Machine-learning estimates, not calculations

ML-estimated r²SCAN+rVV10 gives Pm-3m TiIr3(110) on Pm-3m PdCu3(100) a work of separation of 3.91 J/m².